Estimates for ideal, clean interfaces

compound, theory, remark, separation work [J/m^2]
Be(0001) in contact with B-terminated aluminium diboride-structured YB2(0001), surrogate r2SCAN+rVV10, "this method has passed no lab check, and failed one on pairs that react", 4.35